Estimates, from a fitted model

Columns: ML-estimated volume per atom [Å³]; ML-estimated formation enthalpy [eV/atom]; ML-estimated room-temperature thermal conductivity [W/mK]; ML-estimated compression modulus [GPa]; ML-estimated highest Raman-active frequency [cm-1]
MnNaBr2OF4 (C2/c) 17.6 -1.8 1.19 22.0 806
Na3TeIO4 18.3 -1.6 1.25 33.0 744
Sm3OPS2 22 -2.6 1.93 79 439
MnB3H7C4ClO4 11.7 -1.0 2.55 23.7 3157
Rb8InC3N2O6 22 -1.3 0.78 25.8 1647
TiTe4F6 20 -2.0 1.18 24.9 507
MnFeGaRh 13.3 -0.34 8.6 156 245
Mg3AlPd2 17.3 -0.61 46.1 90 353
K2FeH2OF5 13.6 -2.4 1.66 31.8 1654
K2CdSi2S6 25 -1.1 1.03 23.8 586
Li3Co2PO6 10.1 -2.2 2.87 89 1059
Gd3CrCoS7 19.9 -1.7 1.30 74 394
SrNiO 16.9 -1.7 2.62 87 472
In5.8Ga0.2S7 23 -0.67 0.96 43.9 321
H5B6TlAu3 12.5 0.08 7.3 38.3 2571
Nb3Si4 15.1 -0.59 16.6 190 454
MnH4OSN 11.1 -0.74 1.80 26.0 2985
Sc2GdIO4 (P4/mmm) 16.4 -3.5 2.81 90 667
KZnCo3F9 (P-6c2) 12.8 -2.5 2.12 74 560
Pd2Co9B6O22 9.5 -1.8 5.5 158 1257
Rb3Ta6SF17 15.7 -2.9 1.55 53 619
MgCa3H6Cl2O6 12.0 -2.2 2.91 41.4 3295
KC6N2O5F4 12.8 -1.1 1.83 12.1 2171
Fe1.06Te0.3Se0.7 19.8 -0.29 3.29 34.4 271